Calculated results with some random noise added

Calculations on a N interstitial beside a Nb atom occupying a Hf site in monoclinic HfO2 with approximate HSE06 (remark: Nb_Hf–N_i(-2) can rearrange into a lower defect; Nb_Hf–N_i can rearrange into a lower defect) yield a transition level below conduction band (0/-2) of 2.12 eV.